# Output of a DFT surrogate for materials that may not exist

non-crystalline Se59Sb18Ge14B9; ML-r2SCAN+D3 (remark: a learned potential made the glass); estimated bandgap energy with band tails omitted: 1.7 eV
amorphous Ge22S63Te15; ML-HSE06 (remark: a learned potential made the glass); estimated bandgap energy with band tails omitted: 2.5 eV
amorphous Sb87Ta13 oxynitride with 8% N; ML-r2SCAN (remark: a learned potential made the glass); estimated energy gap including band tails: 2.4 eV
non-crystalline Al0.57Si0.36Sr0.07O1.46N0.13; ML-r2SCAN (remark: a learned potential made the glass); estimated energy gap including band tails: 3.8 eV
non-crystalline Te57Ga26Se11Si6; ML-HSE06 (remark: a learned potential made the glass); estimated bandgap energy with band tails omitted: 1.6 eV
non-crystalline Te42Se38Si13As7; ML-HSE06 (remark: a learned potential made the glass); estimated bandgap energy with band tails omitted: 1.7 eV
non-crystalline Ge0.53Al0.47O0.94N0.55; ML-r2SCAN (remark: a learned potential made the glass); estimated energy gap including band tails: 2.8 eV
amorphous Sc43Ge25Ta18Al14 oxide; ML-r2SCAN (remark: a learned potential made the glass); estimated energy gap including band tails: 3.9 eV
non-crystalline Te43Ge26Si24S7; ML-HSE06 (remark: a learned potential made the glass); estimated bandgap energy with band tails omitted: 1.5 eV
non-crystalline Si0.55Al0.31Y0.14O1.59N0.12; ML-HSE06 (remark: a learned potential made the glass); estimated energy gap including band tails: 5.1 eV
non-crystalline Se59Sb27Ge14; ML-r2SCAN+D3 (remark: a learned potential made the glass); estimated bandgap energy with band tails omitted: 1.6 eV
amorphous Al65As35 oxynitride with 38% N; ML-HSE06 (remark: a learned potential made the glass); estimated energy gap including band tails: 3.6 eV
non-crystalline Se42As26Sb24Ge8; ML-HSE06 (remark: a learned potential made the glass); estimated bandgap energy with band tails omitted: 1.7 eV
non-crystalline La2O3-SiO2-TiO2 (molar ratio 42.9:28.6:28.6); ML-HSE06 (remark: a learned potential made the glass); estimated energy gap including band tails: 4.9 eV
non-crystalline Te37S23As20Si14Ga6; ML-r2SCAN+D3 (remark: a learned potential made the glass); estimated bandgap energy with band tails omitted: 1.4 eV
non-crystalline Si0.69Sr0.29Ti0.02O1.4N0.21; ML-r2SCAN (remark: a learned potential made the glass); estimated energy gap including band tails: 3.2 eV
amorphous Y64Al36 oxide; ML-HSE06 (remark: a learned potential made the glass); estimated energy gap including band tails: 5.0 eV
non-crystalline Se64Si23Ga13; ML-r2SCAN+D3 (remark: a learned potential made the glass); estimated bandgap energy with band tails omitted: 2.1 eV
non-crystalline S37Te27Sb20Ge9Al7; ML-HSE06 (remark: a learned potential made the glass); estimated bandgap energy with band tails omitted: 1.8 eV
non-crystalline Si0.6La0.3Al0.1O0.96N0.56; ML-r2SCAN (remark: a learned potential made the glass); estimated energy gap including band tails: 3.2 eV
non-crystalline Se75Ga13S12; ML-r2SCAN+D3 (remark: a learned potential made the glass); estimated bandgap energy with band tails omitted: 1.3 eV
non-crystalline Si0.6Sc0.25Sr0.15O1.23N0.33; ML-HSE06 (remark: a learned potential made the glass); estimated energy gap including band tails: 4.5 eV
non-crystalline Al2O3-MgO-TiO2 (molar ratio 31.6:53.9:14.5); ML-r2SCAN (remark: a learned potential made the glass); estimated energy gap including band tails: 3.4 eV
amorphous As16Si7Se46Te31; ML-r2SCAN+D3 (remark: a learned potential made the glass); estimated bandgap energy with band tails omitted: 1.3 eV
non-crystalline SiO2-SrO (molar ratio 78:22); ML-r2SCAN (remark: a learned potential made the glass); estimated energy gap including band tails: 4.3 eV
amorphous Al42Y21Si19Ta18 oxide; ML-HSE06 (remark: a learned potential made the glass); estimated energy gap including band tails: 5.2 eV
non-crystalline Te59Ge22As10Ga9; ML-r2SCAN+D3 (remark: a learned potential made the glass); estimated bandgap energy with band tails omitted: 1.0 eV
non-crystalline Se54S35Sb7Ge4; ML-HSE06 (remark: a learned potential made the glass); estimated bandgap energy with band tails omitted: 2.2 eV
non-crystalline Al0.57Si0.43O1.45N0.18; ML-r2SCAN (remark: a learned potential made the glass); estimated energy gap including band tails: 3.8 eV
non-crystalline Al0.4Y0.37Si0.23O1.5N0.08; ML-r2SCAN (remark: a learned potential made the glass); estimated energy gap including band tails: 4.0 eV
amorphous As87Ta13 oxide; ML-HSE06 (remark: a learned potential made the glass); estimated energy gap including band tails: 4.4 eV
non-crystalline Si0.73Mg0.16Sr0.11O0.86N0.58; ML-HSE06 (remark: a learned potential made the glass); estimated energy gap including band tails: 4.3 eV